Estimates from a network trained on simulations for materials that may not exist (not first-principles results)

Within ML-r2SCAN on a learned potential's paths, Au vacancy migration in Au3Mg5 [I4/mcm, no. 140] (path: the easiest) is found to have an activation energy for migration of 1.25 eV.